# Approximate values from a learned model for possibly hypothetical materials (not calculations)

Q: What does ML-r2SCAN give for the (0 1 1) face of triclinic SiCGeO₆ (P1) (from the bulk band edges)?
A: The electron affinity is 4.00 eV.